Estimated by a model fitted to DFT

We ran surrogate r2SCAN+rVV10 on P21/m Ir4Si5(100) on Pbam Y4C5(100) and found that its interfacial work of separation is 2.49 J/m².

When Pm-3m VTc(100) on P-3m1 MgBe2N2(0001) is calculated with surrogate r2SCAN+rVV10 (remark: this method failed a lab check: work of separation), the interfacial work of separation is 2.01 J/m².

We ran surrogate r2SCAN+rVV10 on a film of hexagonal NbAu$_{2}$(11$\bar{2}$0) on hexagonal Hf$_{5}$Ge$_{3}$(0001) and found that its interfacial work of separation is 3.51 J/m².

We ran surrogate r2SCAN+rVV10 on a film of cubic TbMg(100) on cubic TaIr$_{3}$(110) and found that its interfacial work of separation is 4.51 J/m².

When a film of tetragonal Si$_{3}$Ge(110) [diamond structure (100)] on hexagonal molybdenum disulfide (0001) is calculated with surrogate r2SCAN+rVV10, the interfacial work of separation is 0.21 J/m².

We ran surrogate r2SCAN+rVV10 on a film of orthorhombic Cr$_{3}$C(001) on hexagonal thallium(10$\bar{1}$1) and found that its interfacial work of separation is 2.03 J/m².

When a film of rhombohedral Al$_{6}$Ge$_{5}$(10$\bar{1}$1) on rhombohedral lithium cobalt oxide (0001) is calculated with surrogate r2SCAN+rVV10, the interfacial work of separation is 0.68 J/m².

We ran surrogate r2SCAN+rVV10 on a film of cubic zinc aluminate (110) on cubic barium stannate (110) and found that its interfacial work of separation is 3.04 J/m².

When a film of tetragonal indium(101) on cubic sodium telluride (110) is calculated with surrogate r2SCAN+rVV10 (remark: this method failed a lab check: work of separation), the interfacial work of separation is 0.45 J/m².

We ran surrogate r2SCAN+rVV10 on a film of cubic titanium carbide (100) on rhombohedral SrNiF$_{6}$(10$\bar{1}$0) (remark: this method failed a lab check: work of separation) and found that its interfacial work of separation is 1.64 J/m².

When a film of rhombohedral arsenic(0001) on cubic barium oxide (100) is calculated with surrogate r2SCAN+rVV10 (remark: this method failed a lab check: work of separation), the interfacial work of separation is 0.35 J/m².

We ran surrogate r2SCAN+rVV10 on a film of orthorhombic Zr$_{3}$AlN(021) on tetragonal potassium tetrachloroplatinate (001) (remark: this method failed a lab check: work of separation) and found that its interfacial work of separation is 1.43 J/m².

We ran surrogate r2SCAN+rVV10 on Cu$_{3}$Au(111) bonded to molybdenum dioxide (010) (remark: this method has passed no lab check, and failed one on pairs that react) and found that its interfacial work of separation is 1.09 J/m².

We ran surrogate r2SCAN+rVV10 on a film of hexagonal hafnium(10$\bar{1}$1) on orthorhombic chrome carbide (001) and found that its interfacial work of separation is 4.65 J/m².

We ran surrogate r2SCAN+rVV10 on a film of cubic ScPd$_{3}$(100) on cubic YbPd(111) and found that its interfacial work of separation is 3.05 J/m².

We ran surrogate r2SCAN+rVV10 on a film of cubic ThRh$_{3}$(100) on hexagonal molybdenum diselenide (0001) (remark: this method failed a lab check: work of separation) and found that its interfacial work of separation is 1.68 J/m².

We ran surrogate r2SCAN+rVV10 on a film of orthorhombic calcium zirconate (100) on monoclinic yttrium disilicate (110) and found that its interfacial work of separation is 1.43 J/m².

We ran surrogate r2SCAN+rVV10 on rhodium(111) bonded to zinc gallate (001) (remark: this method failed a lab check: a work of adhesion's change between two substrates) and found that its interfacial work of separation is 1.43 J/m².

When P6/mmm YSi2(11-20) on P6422 TaSi2(10-11) is calculated with surrogate r2SCAN+rVV10, the interfacial work of separation is 2.16 J/m².

We ran surrogate r2SCAN+rVV10 on a film of cubic gallium antimonide (100) on rhombohedral rubidium iodate (11$\bar{2}$0) and found that its interfacial work of separation is 0.53 J/m².

We ran surrogate r2SCAN+rVV10 on a film of tetragonal CaGeN$_{2}$(110) on rhombohedral barium hexafluorostannate (10$\bar{1}$0) and found that its interfacial work of separation is 1.33 J/m².

When a film of cubic iridium(111) on tetragonal diplatinum silicide (100) is calculated with surrogate r2SCAN+rVV10, the interfacial work of separation is 4.02 J/m².

When a film of hexagonal ruthenium(10$\bar{1}$0) on cubic FeCo(110) is calculated with surrogate r2SCAN+rVV10, the interfacial work of separation is 4.74 J/m².

When a film of cubic gold(110) on rhombohedral TlErS$_{2}$(0001) is calculated with surrogate r2SCAN+rVV10 (remark: this method failed a lab check: work of separation), the interfacial work of separation is 0.62 J/m².